ErAu on InP(001) by ML-r2SCAN meta-GGA => interfacial energy σ -0.48 J/m^2
tetragonal MgZn$_2$CdIr$_2$Pd$_2$Rh$_8$ in P4/mmm, no. 123 by ML-r2SCAN meta-GGA => intrinsic resistivity at 300 K 22.6 μΩ-cm
Si$_{0.5}$Ge$_{0.5}$/Hg$_{0.25}$Zn$_{0.375}$Mg$_{0.375}$S heterostructure on GaAs(001) by ML-HSE06 + SOC (remark: this method failed a lab check) => CBM of Hg$_{0.25}$Zn$_{0.375}$Mg$_{0.375}$S relative to Si$_{0.5}$Ge$_{0.5}$ -0.14 eV
rhombohedral NiTi(SO$_4$)$_3$ in R3c, no. 161 by ML-r2SCAN meta-GGA (remark: without LO-TO splitting) => maximum zone-center phonon frequency (no LO-TO splitting) 1354 cm-1